formula  symmetry  method  result
MoSr2BaN4  No. 31  ML-r2SCAN, of the electrons alone, at long wavelengths  refractive index 2.24
GdLuO3  No. 148  ML-r²SCAN  effective longitudinal optical phonon frequency 68.5 meV